Surrogate-model predictions

film of Mg2PN3(100) on GeSe(100) | estimated r2SCAN+rVV10 | interface separation energy: 0.5 J m⁻²
C2/m Ni3Sn4(001) on Pnma Ni2Ge(001) | estimated r2SCAN+rVV10 | interface separation energy: 2.9 J m⁻²
film of Na(100) on CuAl(001) | estimated r2SCAN+rVV10 | interface separation energy: 1.4 J m⁻²
film of ZnSe2(110) on Cu2SiS3(010) | estimated r2SCAN+rVV10 | interface separation energy: 0.5 J m⁻²
film of NbGa3(001) on Cu2CdGeSe4(001) | estimated r2SCAN+rVV10 (remark: this method failed a lab check: work of separation) | interface separation energy: 1.3 J m⁻²
C2/m NbSb2(20-1) on R-3c Cr2O3(01-12) | estimated r2SCAN+rVV10 (remark: this method failed a lab check: work of separation) | interface separation energy: 1.1 J m⁻²
Fm-3m PtIn2(110) on P-6m2 GaSe(0001) | estimated r2SCAN+rVV10 (remark: this method failed a lab check: work of separation) | interface separation energy: 0.4 J m⁻²
film of AuZn(100) on AuSn4(110) | estimated r2SCAN+rVV10 | interface separation energy: 1.5 J m⁻²
film of TaP(103) on NiSb(10-10) | estimated r2SCAN+rVV10 | interface separation energy: 1.4 J m⁻²
K(110)/YSi(111) interface | estimated r2SCAN+rVV10 (remark: this method has passed no lab check, and failed one on pairs that react) | work of interfacial separation per unit area: 0.6 J m⁻²
film of WSi2(110) on SrWO4(112) | estimated r2SCAN+rVV10 (remark: this method failed a lab check: work of separation) | interface separation energy: 1 J m⁻²
film of LaGaO3(001) on Sb2S3(100) | estimated r2SCAN+rVV10 | interface separation energy: 0.4 J m⁻²
film of YB12(111) on ZrW2(111) | estimated r2SCAN+rVV10 | interface separation energy: 8 J m⁻²
film of BaMoO3(100) on ScS(100) | estimated r2SCAN+rVV10 | interface separation energy: 2.3 J m⁻²
film of RbSmO2(0001) on Ca2PI(0001) | estimated r2SCAN+rVV10 | interface separation energy: 0.2 J m⁻²
film of ZrRu(100) on Ir3Si(001) | estimated r2SCAN+rVV10 | interface separation energy: 5.5 J m⁻²
Al(111)/W2B(101) interface | estimated r2SCAN+rVV10 (remark: this method has passed no lab check, and failed one on pairs that react) | work of interfacial separation per unit area: 4 J m⁻²
Cmce BaSiN2(010) on Fm-3m SrO(100) | estimated r2SCAN+rVV10 | interface separation energy: 0.5 J m⁻²
film of Ta2Te3(20-1) on NaF(100) | estimated r2SCAN+rVV10 (remark: this method failed a lab check: work of separation) | interface separation energy: 0.3 J m⁻²
film of ScAl3(110) on Nb2GaC(0001) | estimated r2SCAN+rVV10 | interface separation energy: 3.6 J m⁻²
film of Hf(10-10) on V3B4(001) | estimated r2SCAN+rVV10 | interface separation energy: 4.6 J m⁻²
film of TbMg(111) on PdSb2(111) | estimated r2SCAN+rVV10 | interface separation energy: 3 J m⁻²
R-3m BaNiF6(11-20) on I4/mmm Th2N2Te(101) | estimated r2SCAN+rVV10 | interface separation energy: 1.9 J m⁻²
Fm-3m ZrN(100) on P4/mmm CuAu(101) | estimated r2SCAN+rVV10 | interface separation energy: 2.1 J m⁻²